# A fitted model's guesses for real and hypothetical materials (not first-principles results)

[ML-r²SCAN+rVV10 with HSE06 band edges] CaP(10-10) [P-62m] contacted by Ti3AlN(111) [Pm-3m] (remark: this method failed a lab check): electron barrier = 0.2 eV
[ML-r2SCAN meta-GGA] tetragonal Y2ScMg [P4/mmm]: bulk modulus = 43 GPa
[ML-r²SCAN+rVV10] bilayer Bi2S3 (remark: this method failed a lab check): work of separation = 0.27 J/m²
[ML-r²SCAN with HSE06 band edges] TiRh3/In2AsP(110) Schottky junction (remark: this method failed a lab check): electron barrier = 0.0 eV
[ML-r²SCAN with hybrid band edges] GaN–amorphous Sc0.6Si0.4O1.03N0.44 interface (remark: a learned potential made the glass; this method failed a lab check): electron barrier = 2.0 eV
[ML-r²SCAN with HSE06 band edges] Fe3Ga/AlGaN2(10-10) Schottky junction (remark: this method failed a lab check): electron barrier = 1.9 eV
[ML-r2SCAN meta-GGA] cubic HfNbFe4 [F-43m]: predicted band gap = 0.0 eV
[ML-r²SCAN+rVV10 with HSE06 band edges] MoS2(0001) [R3m]/SeO2(100) [P4_2/mbc] junction: valence offset (film less substrate) = 3.7 eV
[ML-r2SCAN meta-GGA] triclinic Cs14LiCuSi16O16N16 [P-1]: bulk modulus = 47 GPa
[ML-r²SCAN with HSE06 band edges] V3Sb on InAs(001) (remark: this method failed a lab check): electron barrier = -0.3 eV
[ML-r²SCAN+rVV10] SnGeTe2 [Pm], at 300 K: isotopically pure lattice thermal conductivity = 2.4 W/(m K)
[ML-r2SCAN meta-GGA] hexagonal PrIrGe [P6_3/mmc]: plasma frequency = 4.5 eV